Surrogate-model predictions for real and hypothetical materials.

## monoclinic CsKHfSe3 in C2/c
ML-r2SCAN+rVV10 results
conduction-band effective mass: 1.21 m0